Predictions of a model fitted to DFT for real and hypothetical materials (not calculations)

Hf₄Zr₆TaAl₈ (space group #194) by ML-r2SCAN -> resistivity times mean free path along best axis 18.4 ×10⁻¹⁶ Ω m²
Sc₃Ni₂Cu (space group #55) by ML-r2SCAN -> resistivity times mean free path along best axis 8.8 ×10⁻¹⁶ Ω m²
La2MgCu3Zn4 (space group P-4m2) by ML-r2SCAN -> resistivity times mean free path along best axis 9.8 ×10⁻¹⁶ Ω m²
BaLa3Zn2Cu5 (space group P-31m) by ML-r2SCAN -> resistivity times mean free path along best axis 16.3 ×10⁻¹⁶ Ω m²
Y₂TiAlN (space group #123) by ML-r2SCAN -> resistivity times mean free path along best axis 27.8 ×10⁻¹⁶ Ω m²
Sr₁₂La₅AgRh₁₀ (space group #156) by ML-r2SCAN -> resistivity times mean free path along best axis 39.8 ×10⁻¹⁶ Ω m²
Ni4Pt15Cu (space group P4/mmm) by ML-r2SCAN -> resistivity times mean free path along best axis 7.0 ×10⁻¹⁶ Ω m²
Sr2Pt6SiP (space group P42/mmc) by ML-r2SCAN -> resistivity times mean free path along best axis 18.9 ×10⁻¹⁶ Ω m²
Mg₃NiPd₂ (space group #123) by ML-r2SCAN -> resistivity times mean free path along best axis 9.7 ×10⁻¹⁶ Ω m²
MnAu2Si5 (space group I4/mmm) by ML-r2SCAN -> resistivity times mean free path along best axis 15.5 ×10⁻¹⁶ Ω m²
Ca3Ti3Ru (space group P63/mmc) by ML-r2SCAN -> resistivity times mean free path along best axis 25.2 ×10⁻¹⁶ Ω m²
Hf₄CoPd (space group #124) by ML-r2SCAN -> resistivity times mean free path along best axis 17.7 ×10⁻¹⁶ Ω m²
TiFeCoSi2 (space group I-4m2) by ML-r2SCAN -> resistivity times mean free path along best axis 9.9 ×10⁻¹⁶ Ω m²
Nb₂Fe₂Ru (space group #12) by ML-r2SCAN -> resistivity times mean free path along best axis 13.0 ×10⁻¹⁶ Ω m²
ScPd₃Sn₂ (space group #65) by ML-r2SCAN -> resistivity times mean free path along best axis 14.0 ×10⁻¹⁶ Ω m²
Pr2YAl2TlCu4 (space group P-1) by ML-r2SCAN -> resistivity times mean free path along best axis 16.4 ×10⁻¹⁶ Ω m²
Y₅Zn₂Te (space group #140) by ML-r2SCAN -> resistivity times mean free path along best axis 30.7 ×10⁻¹⁶ Ω m²
BaPd₆Ge₄ (space group #187) by ML-r2SCAN -> resistivity times mean free path along best axis 15.5 ×10⁻¹⁶ Ω m²
ZrPtGa₅ (space group #60) by ML-r2SCAN -> resistivity times mean free path along best axis 13.3 ×10⁻¹⁶ Ω m²
Hf₁₂Si₉Sn₂Ge (space group #115) by ML-r2SCAN -> resistivity times mean free path along best axis 19.6 ×10⁻¹⁶ Ω m²
Mg6Sc3CuSi2Ir6 (space group C2/m) by ML-r2SCAN -> resistivity times mean free path along best axis 17.0 ×10⁻¹⁶ Ω m²
Y₅Tc₂Ge (space group #140) by ML-r2SCAN -> resistivity times mean free path along best axis 23.6 ×10⁻¹⁶ Ω m²
BaCu₂Ge₂ (space group #42) by ML-r2SCAN -> resistivity times mean free path along best axis 13.8 ×10⁻¹⁶ Ω m²
Y3Mg2Au3 (space group P63/mcm) by ML-r2SCAN -> resistivity times mean free path along best axis 16.3 ×10⁻¹⁶ Ω m²
SrVCuGa (space group R3m) by ML-r2SCAN -> resistivity times mean free path along best axis 22.9 ×10⁻¹⁶ Ω m²
Cr6RuAs2 (space group P-62m) by ML-r2SCAN -> resistivity times mean free path along best axis 17.7 ×10⁻¹⁶ Ω m²
LiAl₃ (space group #139) by ML-r2SCAN -> resistivity times mean free path along best axis 7.7 ×10⁻¹⁶ Ω m²
CoNi₂ (space group #164) by ML-r2SCAN -> resistivity times mean free path along best axis 5.12 ×10⁻¹⁶ Ω m²
Mg₄ZnSn₃ (space group #123) by ML-r2SCAN -> resistivity times mean free path along best axis 8.0 ×10⁻¹⁶ Ω m²
Ti2CoGa2 (space group I41/amd) by ML-r2SCAN -> resistivity times mean free path along best axis 26.1 ×10⁻¹⁶ Ω m²
La₂Fe₅C₄ (space group #69) by ML-r2SCAN -> resistivity times mean free path along best axis 18.1 ×10⁻¹⁶ Ω m²
Ta₂VMo₃ (space group #123) by ML-r2SCAN -> resistivity times mean free path along best axis 6.17 ×10⁻¹⁶ Ω m²